formula & method & remark & work of separation [J/m²] \\
\hline
Ni(111) deposited on LaScO$_3$(001) & ML-r²SCAN+rVV10 & this method failed a lab check & 1.61 \\